Predictions of a model fitted to DFT.

[ML-HSE06] CsMgFeH7 (C2): high-frequency dielectric constant ε_∞ = 3.29
[ML-r²SCAN+rVV10] CdF2(111) (Fm-3m) deposited on LaCuOSe(102) (P4/nmm) (remark: this method failed a lab check): work of separation = 0.93 J m-2
[ML-r2SCAN] monoclinic B2SbPSe8 (C2/m, no. 12): r2SCAN-BTE orientationally averaged lattice thermal conductivity at 300 K in the isotopically pure limit = 1.26 W/m·K
[ML-HSE06] cubic Na4Ru2Si19 (P4232, no. 208): predicted band gap = 0.73 eV
[ML-r²SCAN, from the Fermi surface] tetragonal PaCo2Si2 (I4/mmm, no. 139): mean intraband plasma frequency = 3.84 eV
[ML-r²SCAN, quasi-harmonic to first order] orthorhombic TiMoNi2 (Amm2, no. 38): direction-averaged linear expansion coefficient α_L(300 K) computed with the r2SCAN functional = 8.6 ×10⁻⁶ K⁻¹
[ML-r²SCAN+rVV10] amorphous Si45Ge33P16B6 oxide (remark: a learned potential made the glass): per-atom formation energy = -2.40 eV/atom
[ML-r²SCAN+U] Ca6MoO8 (I4/mmm): E_f = -3.05 eV/atom